{"formula": "monoclinic Ca5Be6Si9Ir20", "sg": "C2/m, No. 12", "xc": "ML-r2SCAN", "predicted band gap with spin-orbit coupling [eV]": 0.00}
{"formula": "monoclinic Sr3ScInSb4", "sg": "P2/m, No. 10", "xc": "ML-HSEsol", "predicted band gap with spin-orbit coupling [eV]": 0.37}
{"formula": "HgNa2S", "sg": "P42mc", "xc": "ML-r²SCAN+rVV10", "predicted band gap with spin-orbit coupling [eV]": 1.13}
{"formula": "tetragonal RhPt3Zn4", "sg": "P4/mmm, No. 123", "xc": "ML-r2SCAN", "predicted band gap with spin-orbit coupling [eV]": 0.00}
{"formula": "KAlYBiO5", "sg": "P4/nmm", "xc": "ML-r2SCAN", "predicted band gap with spin-orbit coupling [eV]": 1.76}
{"formula": "rhombohedral Ca2InAu6Si", "sg": "R-3m, No. 166", "xc": "ML-r2SCAN", "predicted band gap with spin-orbit coupling [eV]": 0.00}
{"formula": "FrSr2IO6", "sg": "P21/c", "xc": "ML-HSE06", "predicted band gap with spin-orbit coupling [eV]": 4.39}
{"formula": "monoclinic SrSe2F10", "sg": "C2, No. 5", "xc": "ML-HSE06", "predicted band gap with spin-orbit coupling [eV]": 6.52}
{"formula": "Sc4ZnTiN2", "sg": "Pmmn", "xc": "ML-r2SCAN", "predicted band gap with spin-orbit coupling [eV]": 0.01}
{"formula": "triclinic NiFeF5", "sg": "P-1, No. 2", "xc": "ML-r2SCAN", "predicted band gap with spin-orbit coupling [eV]": 1.64}
{"formula": "hexagonal TaRuGa", "sg": "P-6m2, No. 187", "xc": "ML-r2SCAN", "predicted band gap with spin-orbit coupling [eV]": 0.00}
{"formula": "orthorhombic Mg12Zn3As2Au", "sg": "Fmm2, No. 42", "xc": "ML-r2SCAN", "predicted band gap with spin-orbit coupling [eV]": 0.00}